Learned estimates of DFT results (not calculations).

cubic Ru8OTa7 (space group Fm-3m), (Ta_O + O_Ta) defect complex, charge: 0 by ML-r2SCAN → E_f (close antisite pair) 3.78 eV
tetragonal Ca3AgAu2 (space group P4/mmm), (Ag_Au + Au_Ag) defect complex, charge: 0 by ML-r2SCAN → E_f (close antisite pair) -0.02 eV
tetragonal potassium tellurate (K2TeO4) (space group I41/a), (Te_K + K_Te) defect complex, charge: 0 by ML-r2SCAN → E_f (close antisite pair) 3.65 eV
triclinic Ba2RaSr3Ni2O8 (space group P-1), (Ni_Ba + Ba_Ni) defect complex, charge: 0 by ML-r2SCAN+U → E_f (close antisite pair) 2.87 eV
monoclinic Cd3AlSi4 (space group P21/m), (Cd_Al + Al_Cd) defect complex, charge: 0 by ML-r2SCAN → E_f (close antisite pair) 0.14 eV
tetragonal Mo2FeSi2 (space group P4/mbm), (Fe_Mo + Mo_Fe) defect complex, charge: 0 by ML-r2SCAN → E_f (close antisite pair) 1.14 eV
tetragonal Ba4MgO5 (space group I4/m), (Mg_Ba + Ba_Mg) defect complex, charge: 0 by ML-r2SCAN → E_f (close antisite pair) 1.49 eV
tetragonal magnesium metavanadate (MgV2O6) (space group I-4), interchange of one V atom and one Mg atom, charge: 0 by ML-r2SCAN → E_f (close antisite pair) 2.69 eV
rhombohedral zinc zirconate (ZnZrO3) (space group R-3), (Zn_Zr + Zr_Zn) defect complex, charge: 0 by ML-r2SCAN+U → E_f (close antisite pair) 0.77 eV
tetragonal LaPt5Al2 (space group I4/mmm), (Al_Pt + Pt_Al) defect complex, charge: 0 by ML-r2SCAN → E_f (close antisite pair) 1.99 eV
cubic Pd3Zn (space group Pm-3m), (Pd_Zn + Zn_Pd) defect complex, charge: 0 by ML-r2SCAN → E_f (close antisite pair) 0.45 eV
triclinic ZnIn2TeSe3 (space group P1), (Te_In + In_Te) defect complex, charge: 0 by ML-r2SCAN → E_f (close antisite pair) 3.03 eV
orthorhombic LaRh5Sb2 (space group Immm), (Rh_La + La_Rh) defect complex, charge: 0 by ML-r2SCAN → E_f (close antisite pair) 3.86 eV
monoclinic POCl2F (space group P21/c), (Cl_O + O_Cl) defect complex, charge: 0 by ML-r2SCAN+rVV10 → E_f (close antisite pair) 1.76 eV
orthorhombic Sr2Si3H5IO10 (space group C2221), (H_Sr + Sr_H) defect complex, charge: 0 by ML-r2SCAN → E_f (close antisite pair) 2.98 eV
orthorhombic La7TiSiS6 (space group Pmma), (La_Si + Si_La) defect complex, charge: 0 by ML-r2SCAN → E_f (close antisite pair) 5.13 eV
Nb2TaAl (space group Fm-3m), Al and Ta on each other's sites, charge: 0 by ML-r2SCAN → E_f (close antisite pair) 0.00 eV
monoclinic Ba6Au3In (space group P21/m), (Au_In + In_Au) defect complex, charge: 0 by ML-r2SCAN → E_f (close antisite pair) 0.17 eV
cubic ScAg2Al (space group Fm-3m), (Al_Sc + Sc_Al) defect complex, charge: 0 by ML-r2SCAN → E_f (close antisite pair) 1.35 eV
hexagonal PrAgSn (space group P63mc), (Ag_Sn + Sn_Ag) defect complex, charge: 0 by ML-r2SCAN → E_f (close antisite pair) 1.63 eV
rhombohedral Pb7Nb6O21 (space group R-3), (Nb_Pb + Pb_Nb) defect complex, charge: 0 by ML-r2SCAN → E_f (close antisite pair) 2.65 eV
hexagonal PbTa2PS2 (space group P-6m2), (P_Ta + Ta_P) defect complex, charge: 0 by ML-r2SCAN → E_f (close antisite pair) 5.45 eV
orthorhombic MgMoO3 (space group Cmcm), (Mg_Mo + Mo_Mg) defect complex, charge: 0 by ML-r2SCAN+U → E_f (close antisite pair) 1.89 eV
monoclinic Ca13Ir2 (space group C2/m), (Ir_Ca + Ca_Ir) defect complex, charge: 0 by ML-r2SCAN → E_f (close antisite pair) 2.70 eV